Task: estimate the ML-r2SCAN on a learned potential's paths result for interstitial La (La$_\text{i}$) diffusion in La$_{2}$TeO$_{6}$ (lanthanum orthotellurate) in #14 (ion charge: 3, path: the easiest).
Answer: migration energy ΔE$_{m}$ 1.69 eV

Q: What does ML-r2SCAN on a learned potential's paths give for vacancy-mediated Cu self-diffusion in Cu$_{2}$HgGeS$_{4}$ in #31 (ion charge: 1, path: the easiest)?
A: The migration energy ΔE$_{m}$ is 0.97 eV.

Q: What does ML-HSE06 on a learned potential's paths give for Ca migration by the interstitial mechanism in Ca2ZnO3 in P-3m1 (charge: 2, path: the easiest)?
A: The migration energy ΔE$_{m}$ is 0.63 eV.

Task: estimate the ML-r2SCAN on a learned potential's paths result for vacancy-mediated Al self-diffusion in BaAl$_{3}$ in #1 (path: the easiest).
Answer: migration energy ΔE$_{m}$ 0.73 eV

Task: estimate the ML-HSE06 on a learned potential's paths result for Pu migration by the vacancy mechanism in AlPuO3 in Pm-3m (charge: 3, path: the easiest).
Answer: migration energy ΔE$_{m}$ 3.76 eV

Task: estimate the ML-r2SCAN on a learned potential's paths result for Ag migration by the vacancy mechanism in Li13Ag3 in Amm2 (path: the easiest).
Answer: migration energy ΔE$_{m}$ 0.76 eV

Task: estimate the ML-HSE06 on a learned potential's paths result for interstitial Mn (Mn$_\text{i}$) diffusion in MnCuS in #62 (ion charge: 1, path: the easiest).
Answer: migration energy ΔE$_{m}$ 0.73 eV

Task: estimate the ML-r2SCAN on a learned potential's paths result for vacancy-mediated Ag self-diffusion in Na$_{2}$Ag$_{3}$SnPSe$_{7}$ in #198 (ion charge: 1, path: the easiest).
Answer: migration energy ΔE$_{m}$ 0.34 eV

Task: estimate the ML-HSE06 on a learned potential's paths result for vacancy-mediated Mg self-diffusion in Mg$_{2}$SiO$_{4}$ (magnesium orthosilicate) in #62 (ion charge: 2, path: the easiest).
Answer: migration energy ΔE$_{m}$ 0.79 eV

Q: What does ML-r2SCAN on a learned potential's paths give for Ge migration by the interstitial mechanism in ScGe2 in P6222 (path: the easiest)?
A: The migration energy ΔE$_{m}$ is 0.09 eV.

Task: estimate the ML-r2SCAN on a learned potential's paths result for interstitial Ag (Ag$_\text{i}$) diffusion in AgCa$_{2}$AlTe$_{4}$ in #121 (ion charge: 1, path: the easiest).
Answer: migration energy ΔE$_{m}$ 0.11 eV

Task: estimate the ML-HSE06 on a learned potential's paths result for S migration by the interstitial mechanism in SbYS3 in R3c (path: the easiest).
Answer: migration energy ΔE$_{m}$ 0.59 eV

Q: What does ML-HSE06 on a learned potential's paths give for vacancy-mediated O self-diffusion in Lu$_{2}$Ge$_{2}$O$_{7}$ (lutetium pyrogermanate) in #227 (ion charge: -2, path: the easiest)?
A: The migration energy ΔE$_{m}$ is 0.74 eV.

Task: estimate the ML-r2SCAN on a learned potential's paths result for Rh migration by the vacancy mechanism in Rh2Fe3 in R3m (charge: 2, path: the easiest).
Answer: migration energy ΔE$_{m}$ 1.74 eV

Q: What does ML-r2SCAN on a learned potential's paths give for Ni migration by the vacancy mechanism in Ni7IrC2 in I4/mmm (path: the easiest)?
A: The migration energy ΔE$_{m}$ is 1.08 eV.

Q: What does ML-HSE06 on a learned potential's paths give for vacancy-mediated Eu self-diffusion in Eu$_{4}$Ti$_{3}$O$_{12}$ in #2 (ion charge: 3, path: the easiest)?
A: The migration energy ΔE$_{m}$ is 2.27 eV.

Q: What does ML-r2SCAN on a learned potential's paths give for Se migration by the vacancy mechanism in GaYSe3 in R3c (charge: -2, path: the easiest)?
A: The migration energy ΔE$_{m}$ is 0.87 eV.

Q: What does ML-r2SCAN on a learned potential's paths give for vacancy-mediated Tc self-diffusion in TiTcO$_{4}$ in #13 (ion charge: 2, path: the easiest)?
A: The migration energy ΔE$_{m}$ is 3.07 eV.

Q: What does ML-HSE06 on a learned potential's paths give for O migration by the vacancy mechanism in Ti3HfO8 in P2 (charge: -2, path: the easiest)?
A: The migration energy ΔE$_{m}$ is 0.94 eV.

Task: estimate the ML-r2SCAN on a learned potential's paths result for vacancy-mediated Mg self-diffusion in Mg$_{2}$SiGe$_{2}$ in #127 (path: the easiest).
Answer: migration energy ΔE$_{m}$ 0.52 eV

Task: estimate the ML-HSE06 on a learned potential's paths result for interstitial Te (Te$_\text{i}$) diffusion in Mg$_{7}$ZnTe$_{8}$ in #216 (path: the easiest).
Answer: migration energy ΔE$_{m}$ 0.36 eV

Task: estimate the ML-r2SCAN on a learned potential's paths result for O migration by the vacancy mechanism in Sc5GeO4 in I4/m (path: the easiest).
Answer: migration energy ΔE$_{m}$ 2.38 eV

Q: What does ML-HSE06 on a learned potential's paths give for Zn migration by the interstitial mechanism in Zn2(MoO3)Br2 in Pccn (charge: 2, path: the easiest)?
A: The migration energy ΔE$_{m}$ is 0.58 eV.

Task: estimate the ML-r2SCAN+rVV10 on a learned potential's paths result for Ag migration by the interstitial mechanism in SrTbAgTe3 in Cmcm (charge: 1, path: the easiest).
Answer: migration energy ΔE$_{m}$ 0.63 eV

Q: What does ML-HSE06 on a learned potential's paths give for interstitial Mg (Mg$_\text{i}$) diffusion in MgCd$_{7}$Se$_{8}$ in #26 (ion charge: 2, path: the easiest)?
A: The migration energy ΔE$_{m}$ is 0.80 eV.

Q: What does ML-r2SCAN on a learned potential's paths give for O migration by the vacancy mechanism in Ge2O2(CP2) in P-3m1 (charge: -2, path: the easiest)?
A: The migration energy ΔE$_{m}$ is 1.27 eV.

Q: What does ML-HSE06 on a learned potential's paths give for interstitial Si (Si$_\text{i}$) diffusion in PbGa$_{8}$Si$_{7}$O$_{28}$ in #1 (ion charge: 3, path: the easiest)?
A: The migration energy ΔE$_{m}$ is 1.65 eV.

Q: What does ML-r2SCAN+U on a learned potential's paths give for vacancy-mediated Li self-diffusion in LiRhSi$_{2}$O$_{6}$ in #15 (ion charge: 1, path: the easiest)?
A: The migration energy ΔE$_{m}$ is 1.35 eV.

Task: estimate the ML-r2SCAN on a learned potential's paths result for vacancy-mediated O self-diffusion in MgGa$_{2}$O$_{4}$ (magnesium gallate) in #227 (ion charge: -2, path: the easiest).
Answer: migration energy ΔE$_{m}$ 1.01 eV

Q: What does ML-HSE06 on a learned potential's paths give for vacancy-mediated Ga self-diffusion in InGaN$_{2}$ in #33 (ion charge: 3, path: the easiest)?
A: The migration energy ΔE$_{m}$ is 2.49 eV.

Task: estimate the ML-HSE06 on a learned potential's paths result for vacancy-mediated O self-diffusion in CaTiO$_{3}$ (calcium titanate) in #160 (ion charge: -2, path: the easiest).
Answer: migration energy ΔE$_{m}$ 0.44 eV

Task: estimate the ML-r2SCAN on a learned potential's paths result for vacancy-mediated Mg self-diffusion in Mg$_{2}$Ge$_{3}$O$_{8}$ in #212 (ion charge: 2, path: the easiest).
Answer: migration energy ΔE$_{m}$ 0.92 eV